{"formula": "non-crystalline Al₀.₅₂H₀.₄₈ (2.073 g/cc)", "xc": "ML-r²SCAN", "remark": "a learned potential made the glass", "εs": 12.6}
{"formula": "non-crystalline Te₀.₀₅Se₀.₉₃S₀.₀₂", "xc": "ML-r²SCAN", "remark": "a learned potential made the glass", "εs": 9.1}
{"formula": "amorphous Ga76Ca16P8 oxide", "xc": "ML-r²SCAN", "remark": "a learned potential made the glass", "εs": 10.5}
{"formula": "non-crystalline Sn₀.₇₃Hf₀.₂₇O₂", "xc": "ML-r²SCAN", "remark": "a learned potential made the glass", "εs": 15.6}
{"formula": "non-crystalline Ta₀.₈₁Si₀.₁₂In₀.₀₇O₂.₃₇", "xc": "ML-r²SCAN", "remark": "a learned potential made the glass", "εs": 15.8}
{"formula": "amorphous Al49Ta37Ti14 oxide", "xc": "ML-r²SCAN", "remark": "a learned potential made the glass", "εs": 13.8}
{"formula": "amorphous Sn77B23 oxide", "xc": "ML-r²SCAN", "remark": "a learned potential made the glass", "εs": 12.9}
{"formula": "non-crystalline Hf₀.₇₃Si₀.₁₉Al₀.₀₈O₁.₉₆", "xc": "ML-r²SCAN", "remark": "a learned potential made the glass", "εs": 14.5}
{"formula": "amorphous P19Ge19Zn7Se55", "xc": "ML-r²SCAN", "remark": "a learned potential made the glass", "εs": 10.8}
{"formula": "amorphous La50Al40B10 oxynitride with 26% N", "xc": "ML-r²SCAN", "remark": "a learned potential made the glass", "εs": 18.7}
{"formula": "non-crystalline La₀.₈Ti₀.₀₉Mg₀.₀₆Y₀.₀₅O₁.₅₁₅", "xc": "ML-r²SCAN", "remark": "a learned potential made the glass", "εs": 25.4}
{"formula": "non-crystalline AlBSiOxNy (Al:B:Si = 54:32:14, O:N = 54:46)", "xc": "ML-r²SCAN", "remark": "a learned potential made the glass", "εs": 7.7}
{"formula": "non-crystalline Ga₀.₁₂Ge₀.₁₄Te₀.₅₁Se₀.₂₃", "xc": "ML-r²SCAN", "remark": "a learned potential made the glass", "εs": 21.0}
{"formula": "amorphous Zr35La14Se51", "xc": "ML-r²SCAN", "remark": "a learned potential made the glass", "εs": 21.9}
{"formula": "non-crystalline HfBaOxNy (Hf:Ba = 91:9, O:N = 56:44)", "xc": "ML-r²SCAN", "remark": "a learned potential made the glass", "εs": 22.5}
{"formula": "non-crystalline In₀.₈₄Sr₀.₁W₀.₀₆O₁.₅₄", "xc": "ML-r²SCAN", "remark": "a learned potential made the glass", "εs": 16.6}